To the reader: each result here is what a machine-learned model estimates the named functional would give, not a calculation or measurement. Some random noise has been added.

The ML-predicted HSE06 functional places the association energy (energy released on pairing, with all species neutral) for HfO2 (P21/c) with an interstitial B atom sitting right next to Nb on the Hf sublattice at 0.2 eV.
The short answer is that the ML-predicted HSE06 binding energy (energy released when two neutral defects form a neutral pair) for the first-neighbour pair formed by a vacancy on the O sublattice and Cd substituting for Sr in tetragonal SrTiO3 is 0.50 eV.
Here the pair binding energy (neutral charge states, negative if unbound) for Bi substituting for Ge as a nearest neighbour of substitutional Te on the O site in rutile GeO2 is given by ML-predicted HSE06 as -0.2 eV.
If you need the binding energy (neutral pair relative to its separate neutral parts, positive if bound) for the Ru_i defect directly beside a single Au interstitial in monoclinic ZrO2, ML-predicted HSE06 gives about 2.6 eV.
If ML-predicted HSE06 is used for P on the Hf sublattice paired with substitutional Sc on the Zr site at nearest-neighbour distance in HfZrO4, the resulting binding energy (neutral pair relative to its separate neutral parts, positive if bound) is 4.5 eV.
The predicted neutral binding energy (referenced to the two isolated neutral defects, positive if pairing is favoured) for a complex of one O atom in place of a host N atom and Cl substituting for N at nearest-neighbour separation in wurtzite GaN, using ML-predicted HSE06, is 1.4 eV.
The short answer is that the ML-predicted HSE06 binding energy (cost of moving the two defects far apart, all species neutral) for the nearest-neighbour pair of substitutional Bi on the N site and the Ag_i defect in GaN (P63mc) is 1.17 eV.
For the association energy (energy released on pairing, with all species neutral) of the nearest-neighbour configuration of an extra F atom on the monolayer and the Sb_W substitutional defect in monolayer WSe2, ML-predicted HSE06 yields 1.3 eV.
The ML-predicted HSE06 functional places the defect-defect binding energy for the nearest-neighbour configuration of N substituting for O and the Cr_i defect in bixbyite In2O3 (remark: all defects neutral) at 3.32 eV.
Using ML-predicted HSE06, we find that the binding energy for an extra W atom on the monolayer and Y substituting for Te side by side in monolayer MoTe2 (remark: all defects neutral) is 1.3 eV.
Density functional theory with ML-predicted HSE06 puts the binding energy (neutral pair relative to its separate neutral parts, positive if bound) for the 1NN complex of P occupying one O site with the Ba-on-Al substitution in LaAlO3 at 1.1 eV.
According to ML-predicted HSE06, the pair binding energy (energy of the isolated neutral defects minus that of the neutral pair) for zinc-blende GaAs with one Zr atom in an interstitial position sitting right next to interstitial N equals about 3.1 eV.
According to ML-predicted HSE06, the neutral-pair binding energy (positive when the pair is more stable than its separate neutral parts) for Mo at an interstitial site and C at an interstitial site side by side in θ-Al2O3 equals about 5.3 eV.
Result for the Co_W substitutional defect next to the S monovacancy in bulk 2H-WS2, ML-predicted HSE06 level, association energy (energy released on pairing, with all species neutral): 1.87 eV.
For the Zn adatom as a nearest neighbour of Cl at a site normally held by Se in monolayer WSe2, ML-predicted HSE06 gives the binding energy (energy released when two neutral defects form a neutral pair) as about 2.4 eV.
The value we adopt for the ML-predicted HSE06 defect binding energy (pair and separate parts all uncharged, positive means bound) of Y occupying one In site and interstitial Na on neighbouring sites in zinc-blende InP is about 0.63 eV.
For reference, the ML-predicted HSE06 neutral-pair binding energy (positive when the pair is more stable than its separate neutral parts) for an interstitial Ru atom immediately neighbouring a single F atom replacing O in anatase TiO2 is 0.07 eV.
